Neural-network predictions:

We ran ML-r2SCAN on Sr2ZrSiO6 (space group Fm-3m) and found that its pressure derivative of the band gap is 13 meV/GPa.
We ran ML-r²SCAN+rVV10 on C6H4BrCaAsO2 (space group C2/c) and found that its pressure derivative of the band gap is -106 meV/GPa.
We ran ML-r²SCAN+rVV10 on ClEuH₉N₁₃O (space group P2₁) and found that its pressure derivative of the band gap is 18 meV/GPa.
We ran ML-r²SCAN+U+rVV10 on POCl (space group Pmmn) and found that its pressure derivative of the band gap is -97 meV/GPa.